Machine-learning estimates, not calculations

- α-Al (100)/fcc Pt (111): surrogate r2SCAN+rVV10 work of separation per unit area 4.98 J/m^2
- cubic La (111)/orthorhombic Al2TiO5 (011): surrogate r2SCAN+rVV10 (remark: this method failed a lab check: work of separation) work of separation per unit area 1.36 J/m^2
- hexagonal ZrNi3 (10-11)/antifluorite Rh2P (100): surrogate r2SCAN+rVV10 work of separation per unit area 4.83 J/m^2
- hexagonal Ti2InN (0001)/cubic SrF2 (111): surrogate r2SCAN+rVV10 (remark: this method failed a lab check: work of separation) work of separation per unit area 0.7 J/m^2
- trigonal Ag2F (10-10)/cubic TiN (100): surrogate r2SCAN+rVV10 work of separation per unit area 2.04 J/m^2
- β-Ta2N (11-2-1)/tetragonal InPS4 (100): surrogate r2SCAN+rVV10 (remark: this method failed a lab check: work of separation) work of separation per unit area 2.1 J/m^2
- cubic NiAl (110)/hexagonal ScB2 (0001): surrogate r2SCAN+rVV10 work of separation per unit area 4.14 J/m^2
- trigonal CaMg2N2 (10-11)/monoclinic SrSiO3 (10-1): surrogate r2SCAN+rVV10 work of separation per unit area 0.65 J/m^2
- orthorhombic CoB (210)/TiSi2 (010) (Cmcm): surrogate r2SCAN+rVV10 work of separation per unit area 3.97 J/m^2
- rhombohedral MgPSe3 (0001)/orthorhombic Ca3GeO (110): surrogate r2SCAN+rVV10 work of separation per unit area 1.27 J/m^2
- Fm-3m Rh(100) on P6/mmm TiB2(10-12): surrogate r2SCAN+rVV10 work of separation per unit area 5.59 J/m^2
- L12 VIr3 (110)/cubic Li2AgSb (110): surrogate r2SCAN+rVV10 (remark: this method failed a lab check: work of separation) work of separation per unit area 3.02 J/m^2